Formula  Space group  Functional  Estimated energy band gap [eV]
orthorhombic AgPdAuO₄  Imma, no. 74  ML-DFT-HSE06  1.04